Machine-learning estimates.

Q: What does ML-r²SCAN give for GaAlGe (F-43m)?
A: The estimated band gap is 0.00 eV.

Task: estimate the ML model of the study of adsorption in HSE06+D4 (starting from r2SCAN's structures) result for the (001) MoHf4Ge5Te5 surface (P4/nmm).
Answer: energy of adsorption of hydrogen from D4-corrected HSE06 0.48 eV

Q: What does an ML model of a dielectric-dependent hybrid with spin–orbit coupling give for the LaxBi1−xInO3 (x = 0.5)/KxNa1−xSbO3 (x = 0.5) interface on a (001) LaAl0.5Ga0.5O3 substrate (remark: this method failed a lab check)?
A: The VBO (first layer − the second layer) is 1.72 eV.

Q: What does ML-r2SCAN+U+rVV10 give for the (110) CuGeO3 surface (P4/mbm)?
A: The ionization potential (IP) is 7.29 eV.

Q: What does ML-HSE give for Nb2SnO5 (P2/c)?
A: The estimated band gap is 0.31 eV.

Q: What does ML-r2SCAN, quasi-harmonic to first order give for MgCa2O3 (P-3m1)?
A: The r²SCAN orientation-averaged coefficient of linear thermal expansion at 300 K is 12.7 10⁻⁶/K.

Task: estimate the ML-r2SCAN+D3 result for a-Ga28Sb10S62 (remark: a learned potential made the glass).
Answer: energy of formation (E_form) -0.54 eV atom⁻¹

Q: What does ML-r²SCAN give for the (20-21) surface of Cr2N3 (P-6m2)?
A: The surface energy γ is 2.20 J m-2.